Machine-learning estimates, not calculations

crystal	case	method	equilibrium binding energy at the host's own trapped hole's level [eV]
monoclinic HfO2	Al_Hf-Sr_Hf complex	surrogate HSE06	0.6